Estimates, from a fitted model

# ML-estimated temperature of fusion [K]; ML-estimated volume modulus [gigapascals]; ML-estimated thermal conductivity [W/(cm K)]; ML-estimated highest phonon frequency [cm-1]; ML-estimated shear modulus [GPa]
MnYb2 | 1000 29.1 0.0222 170 17
K11Pr3ZnCl22 | 886 18.4 0.0070 280 9
Eu3Al8 | 1387 58 0.137 310 43
Mn2O | 1634 117 0.099 480 63
La3P2Se4S2 | 1431 49.1 0.0107 440 25
CoAg2SnSe4 | 971 46.5 0.0065 240 15
CuNi2 | 1427 169 1.21 290 70
SrZn | 889 25.7 0.301 140 12
Ba2B10S17 | 1100 39.1 0.0212 850 24
LiBr0.9Cl0.1 | 801 27.3 0.0127 200 16
GdOs4In12 | 1376 100 0.078 220 51
SrIBr | 944 25.4 0.0074 150 12
ordered Cs0.5Li0.5Br | 781 16.3 0.0060 220 8
OF6 | 101 5.3 0.0147 1300 3.7
Gd3AuSe4 | 1793 67 0.0109 190 30
ZnP4 | 1089 71 0.0483 480 43
TiSbPt | 1636 136 0.0452 230 49
La2Pd | 1081 46.7 0.0369 130 14
Tm2Au (I4/mmm) | 1690 81 0.127 150 31
KCu2 | 782 40.8 0.55 220 16
Rb2HfCl6 | 1057 14.6 0.0088 320 8.0
Be3(PO4)2 | 1398 74 0.073 1300 56
MgGeAs2 | 1056 63 0.084 310 27